Surrogate-model predictions

## wurtzite aluminum nitride [P6_3mc, hexagonal], complex of Nb substituting for Al and H in an interstitial position
ML-estimated HSE06 results
binding energy for Nb_Al^0 + H_i^- -> (Nb_Al–H_i)^- (positive = bound): 0.79 eV

## BN [F-43m], Al on B's site next to F on N's site
surrogate HSE06 results
binding energy for E_F at the CBM (positive = bound): 1.93 eV

## bixbyite In2O3 [Ia-3], Ag on In's site next to Al on In's site
ML-predicted HSE06 results
binding energy for Ag_In^0 + Al_In^0 -> (Ag_In–Al_In)^0 (positive = bound): 0.31 eV

## alpha-quartz SiO2 [P3221], Ca on Si's site next to interstitial H
estimated HSE06 results
binding energy for Ca_Si^0 + H_i^+ -> (Ca_Si–H_i)^+ (positive = bound): 2.03 eV

## β-Ga2O3 [C2/m], Ba on Ga's site next to S on O's site
surrogate HSE06 results
binding energy for neutral defects (positive = bound): 0.67 eV

## rutile germania, complex of Cu in an interstitial position and Cu in an interstitial position
ML-estimated HSE06 results
binding energy for E_F at the CBM (positive = bound): 1.11 eV

## beta-silicon nitride, complex of Be substituting for Si and a Si antisite on the N site
estimated HSE06 results
binding energy for Be_Si^2- + Si_N^- -> (Be_Si–Si_N)^3- (positive = bound): -0.83 eV

## B4 zinc oxide, complex of Be substituting for Zn and Hf substituting for Zn
estimated HSE06 results
binding energy for neutral defects (positive = bound): 0.16 eV

## m-zirconium dioxide, complex of La substituting for Zr and S substituting for O
ML-HSE06 results
binding energy for neutral defects (positive = bound): 1.4 eV

## zincblende gallium arsenide, complex of an As antisite on the Ga site and Br substituting for As
ML-HSE06 results
binding energy for E_F at the CBM (positive = bound): 1.15 eV

## 4H-silicon carbide [P6_3mc, hexagonal], complex of O substituting for C and Pd substituting for Si
surrogate HSE06 results
binding energy for O_C^0 + Pd_Si^- -> (O_C–Pd_Si)^- (positive = bound): 2.56 eV

## wurtzite gallium nitride [P6_3mc, hexagonal], complex of As substituting for Ga and a N antisite on the Ga site
ML-HSE06 results
binding energy for As_Ga^2+ + N_Ga^+ -> (As_Ga–N_Ga)^3+ (positive = bound): -0.27 eV